Estimates, from a fitted model

For each compound: ML-estimated room-temperature thermal conductivity [W/(m K)]; ML-estimated formation enthalpy [eV/atom]
HfAlNi is 14.7 -0.67
Na₂V₄O₁₁ is 3.02 -2.39
Ca3AlAs3 is 1.94 -1.17
Al₀.₉₈Sc₀.₀₂N is 46.6 -1.64
Er₂Lu₂In₂Si₆O₂₁ is 4.12 -3.22
Cs₂HfO₃ is 1.23 -2.77
Sc₂Ti₂O₇ is 3.24 -3.56
ZrNa₂Bi₂F₁₂ is 0.79 -2.96
Co₂Sb₂Te₃As₂ is 2.74 -0.23
Yb₃Fe₅O₁₂ is 5.2 -2.49
PtAs₂S₆ is 8.9 -0.23
MnO₇P₂Sr is 1.89 -2.81
LiSe is 1.60 -1.04
NbCu₃SeS₃ (space group P4̄3m, #215) is 3.13 -0.69
Cu₀.₂Ca₀.₈SnS₃ is 1.03 -1.10
TmAlO₃ is 6.9 -3.77
Bi₅Cu₃Eu₃Ti₄ is 2.34 -0.51
Te₇Hg₈O is 0.58 -0.17
Co3Y2Se2 is 2.51 -0.91
RbCrTe₂ is 1.57 -0.74
KAg₉Te₅ (space group R3̄c, #167) is 0.220 -0.23
Ce₀.₆₁Sm₀.₃₉OSbSe₂ is 0.76 -1.77
AlVLi₂ is 21.7 -0.10
KMgGe is 2.14 -0.31
TbBaW₂O₈ is 2.41 -2.90
K0.97Rb0.03DyO2 is 4.33 -3.07
rhodium(III) bromide is 1.96 -0.59
TaLiTe₂ is 2.74 -0.73
Zn0.94Be0.06Se is 6.9 -0.86
In₅Sb₃Te₃ (space group Pmm2, #25) is 1.68 -0.30
EuLi₀.₉₂Na₀.₀₈Sb is 1.86 -1.06
Bi2HgO4 is 1.22 -1.05